At the ML-r2SCAN+U level, HAsF₆ [R3̄] shows a vibrational free energy (600 K) of -28 meV/atom.